ML-r²SCAN gives LaPd2CuB (P4mm) a phonon-limited resistivity at 300 K of 22 μΩ cm.